Rough figures, taken from calculations and perturbed at random

* HfO2 in P21/c, C migration by the interstitial mechanism, monoclinic, charge -2: approximate HSE06 hybrid DFT 2D migration barrier in the (1 0 0) plane 2.15 eV
* β-Ga₂O₃ in C2/m, vacancy–Mg complex (V_O–Mg_Ga): approximate HSE06 hybrid DFT association energy (energy cost of separating the pair) for Mg_Ga⁻¹ + V_O⁰ ⇌ (Mg_Ga–V_O)⁻¹ 0.14 eV